Nb3Ge (space group Pm-3n, No. 223), (310)-oriented surface | ML-r²SCAN+rVV10 | work function: 4.00 eV
AlGaAs (Al content 56.25%)/Al0.625Ga0.375As0.6875P0.3125 heterojunction on a (001) Ge substrate | ML-HSE06+SOC (remark: this method failed a lab check) | hole barrier from the first layer into the second: 0.12 eV
CuZn (110)/Sr-ended SrHfO3 (101) (orthorhombic perovskite type) interface | ML-r²SCAN+rVV10 with HSE06 band edges | electron barrier: 2.57 eV
amorphous Al43Cu40Y17 oxide | an ML model of a learned potential | density: 3.83 g/cm³
R-3 TiNb3O6(10-11) on Cmce P(010) | ML-r²SCAN+rVV10 (remark: this method failed a lab check) | work of separation: 0.62 J/m²
Sr2ZnSiS5 (space group Pbca) | ML-r²SCAN+rVV10 (remark: without LO-TO splitting) | highest zone-center phonon frequency: 580 cm-1
ordered CaMgGe0.5Si0.5 (space group P4mm, No. 99), Cu_Ca, optimal growth conditions for forming the defect | ML-r²SCAN with HSE06 band edges (remark: further charges may be stable) | formation energy with Fermi level in mid gap: 1.43 eV
Cu(111) on LiF(110) (rock salt structure) | ML-r²SCAN+rVV10 with HSE06 band edges | electron barrier: 6.15 eV
La (space group P63/mmc, No. 194), isolated Bi impurity | ML-DFT (r2SCAN) | heat of solution from its element: -2.14 eV
HfS2 (0001) (P-3m1)/YScO3 (001) (Pnma) heterointerface, coincidence cell 3 | ML-r²SCAN+rVV10 with HSE06 band edges | valence offset (film less substrate): -0.17 eV
AuN2Te (space group P-1, No. 2) | ML-DFT (r2SCAN) | electronic permittivity: 5.93
NbFe18Rh14Au3 (space group P4/mmm) | ML-DFT (r2SCAN) | estimated band gap: 0.00 eV
Si0.6875Ge0.21875Sn0.09375/SiSn (Sn content 3.125%) heterojunction on a (110) Si substrate | ML-HSE06+SOC (remark: this method failed a lab check) | electron barrier from the first layer into the second: 0.11 eV
Na2Si2O5 (space group I4/m, No. 87), O vacancy diffusion, ion charge: 2, path: the easiest | ML-HSE06 on a learned potential's paths | migration barrier: 0.78 eV
Ba2FeSn (space group R3m) | ML-r²SCAN+rVV10 | plasma frequency: 1.49 eV
amorphous Si73Hf22Co5 oxynitride with 37% N | ML-DFT (r2SCAN) (remark: a learned potential made the glass) | static dielectric constant: 8.6
Cd13Bi16O48 (space group P-6m2, No. 187), (10-10)-oriented surface | ML-DFT (r2SCAN) | surface energy: 0.65 J/m2
ZrSbMn (space group Imma, No. 74) | ML-DFT (r2SCAN) | bulk modulus: 89 GPa
AgMnAsO4 (space group Pnma, No. 62), evaluated at temperature T = 300 K | ML-r²SCAN+U | isotopically pure lattice thermal conductivity: 1.53 W/(m K)
InAs/Zn0.875Cd0.125S0.125Te0.875 heterojunction on a (110) GaSb substrate | ML-HSE06+SOC (remark: this method failed a lab check) | electron barrier from the first layer into the second: 1.24 eV
Ba2MgAl7 (space group P-4m2, No. 115) | ML-r²SCAN+rVV10 | formation energy: -0.27 eV/atom
Dy12ScZn4Sn2Au (space group Cm, No. 8) | ML-DFT (r2SCAN) | plasma frequency: 1.55 eV
amorphous As18Ge16Se58S8 | ML-r²SCAN+rVV10 (remark: a learned potential made the glass) | formation energy: -0.12 eV/atom
AgNbTeO6 (space group P-31c, No. 163) | ML-DFT (r2SCAN) | bulk modulus: 75 GPa
BaZrF6 (space group Cmme, No. 67), (001)-oriented surface, from the bulk band edges | ML-DFT (r2SCAN) | ionization energy: 9.16 eV
Mn4AlAg7 (space group I-4m2, No. 119), (116)-oriented surface | ML-DFT (r2SCAN) | surface energy: 1.17 J/m2
Mn3H10I2 (space group P2/c) | ML-r²SCAN+U+rVV10 | hole mass: 5.9 m_e
Al2Si9C9O4 (space group P3m1, No. 156) | ML-r²SCAN+rVV10 | hole mass: 1.04 m_e
monolayer MoSi2N4 on As(01-12) | ML-r²SCAN+rVV10 with HSE06 band edges (remark: this method failed a lab check) | electron barrier: 0.78 eV
Ho6IrO12 (space group C2, No. 5) | ML-DFT (r2SCAN) | hole mass: 8.5 m_e
ordered ZnSe0.75S0.25 (space group R3m, No. 160), Al_Zn | ML-r²SCAN with HSE06 band edges (remark: further charges may be stable) | transition level above valence band (+1/0): 2.46 eV
88.9SiO2-7.8Al2O3-3.3La2O3 glass (mol%) | an ML model of a learned potential | density: 2.49 g/cm³